Machine-learning estimates, not calculations

monoclinic HfO2, Y on Hf's site next to interstitial N
functional: estimated HSE06
remark: shallow levels aren't counted
transition level above valence band (-1/-2): 2.86 eV

α-GaN, nearest-neighbor pair of an extra, interstitial Ni atom and Fe in place of one Ga atom
functional: surrogate HSE06
remark: shallow levels aren't counted
ε(+2/+1) referenced to the valence band edge: 0.53 eV

θ-Al2O3, Ga_Al-N_O complex
functional: ML-predicted HSE06
remark: shallow levels aren't counted
transition level above valence band (+1/0): 1.28 eV